Q: What does an ML model of a dielectric-dependent hybrid with spin–orbit coupling give for the Sr0.5Pb0.5Hf0.75Sn0.25O3/Ba0.5Pb0.5SnO3 interface, (001) orientation, at the in-plane lattice constant of LaSc0.5In0.5O3 (remark: this method failed a lab check)?
A: The valence-band offset (Sr0.5Pb0.5Hf0.75Sn0.25O3 minus Ba0.5Pb0.5SnO3) is 0.69 eV.

Task: estimate the ML model of a dielectric-dependent hybrid with spin–orbit coupling result for β-AlGaO3/β-Al1.5In0.5O3 on β-Al0.75Ga1.25O3(010) (remark: this method failed a lab check).
Answer: valence-band offset (β-AlGaO3 minus β-Al1.5In0.5O3) 0.22 eV